# Machine-learning estimates (not calculations)

| compound | symmetry | case | functional | remark | result |
|---|---|---|---|---|---|
| BaMgScF7(1 0 -2) surface | P21/c | - | ML-r2SCAN+U | - | ionization potential (IP) 8.9 eV |
| ZnGaAsTe(1 0 2) surface | I212121 | - | ML-r2SCAN+rVV10 | - | ionization potential (IP) 5.3 eV |
| ZrGeBi(0 1 0) surface | Cmcm | - | ML-RPBE | - | DFT (RPBE) adsorption energy for N* 0.8 eV |
| YScO3/KTa0.5Nb0.5O3 interface (substrate: PrScO3(001)) | - | - | an ML model of a dielectric-dependent hybrid + spin-orbit coupling | this method failed a lab check | conduction band lineup (KTa0.5Nb0.5O3 measured from YScO3) -3.1 eV |
| amorphous Ge0.9Nb0.1O2.05 on 4H-SiC | - | - | ML-r2SCAN with hybrid band edges | a learned potential made the glass; this method failed a lab check | conduction-band offset ΔEc (Ge0.9Nb0.1O2.05 relative to 4H-SiC) 0.3 eV |
| Al(111) contact to monolayer phosphorene | - | - | ML-r2SCAN+rVV10 | - | work per unit area to rigidly separate the interface 0.7 J/m2 |
| K0.5Na0.5TaO3/SrZr0.5Sn0.5O3 interface (substrate: BaSnO3(001)) | - | - | an ML model of a dielectric-dependent hybrid + spin-orbit coupling | this method failed a lab check | conduction band lineup (SrZr0.5Sn0.5O3 measured from K0.5Na0.5TaO3) 2.4 eV |
| Ca2GeO4 | Pnma | Sb on Ge's site | ML-HSE06 hybrid DFT | further charges may be stable | charge-state transition level (0/+) referenced to the VBM 3.6 eV |